A fitted model's guesses for materials that may not exist:

When the cubic PbS (111)/hexagonal Mg3BN3 (10-10) heterointerface is calculated with ML-r2SCAN+rVV10 with HSE06 band edges, the conduction band offset E_c(PbS) − E_c(Mg3BN3) is -1.32 eV.
When SrYCuTe3 [Cmcm] is calculated with ML-r2SCAN+rVV10, the pressure derivative of the band gap is -43 meV/GPa.
We ran ML-HSE06 hybrid DFT on C2H3Te3 [Pnma] and found that its bandgap calculated with spin–orbit coupling (SOC) is 0.95 eV.
When La3Ir2Ga4 [C2/m] is calculated with ML-r2SCAN meta-GGA, the imaginary part of the interband dielectric function at 1 eV is 36.1.